CaY2Ni (Cmcm)
functional: ML-r2SCAN
unscreened Drude ħω_p: 2.28 eV

Ni9Se8 (Fm-3m)
functional: ML-r2SCAN
unscreened Drude ħω_p: 2.84 eV

Y₂ZnGa₃ (P3m1)
functional: ML-r2SCAN
unscreened Drude ħω_p: 3.87 eV

Ta₄BSe₈ (Pbam)
functional: ML-r²SCAN+rVV10
unscreened Drude ħω_p: 1.65 eV

NdSc₄Sn₄Bi₈ (I4̄2m)
functional: ML-r²SCAN+rVV10
unscreened Drude ħω_p: 3.79 eV

Mg2AuHf (P21/m)
functional: ML-r2SCAN
unscreened Drude ħω_p: 3.87 eV

Sc₄RuSn₈ (Pmm2)
functional: ML-r2SCAN
unscreened Drude ħω_p: 3.51 eV

TiGe (I4/mcm)
functional: ML-r2SCAN
unscreened Drude ħω_p: 2.57 eV

Lu2Ge2PdPt (Im-3)
functional: ML-r2SCAN
unscreened Drude ħω_p: 3.15 eV

InRu4As3 (P4/mmm)
functional: ML-r2SCAN
unscreened Drude ħω_p: 4.47 eV

Sn6As5 (C2/m)
functional: ML-r²SCAN+rVV10
unscreened Drude ħω_p: 4.85 eV

Sr₁₅GaBi₈Sb₂₈ (P2₁)
functional: ML-r²SCAN+rVV10
unscreened Drude ħω_p: 1.91 eV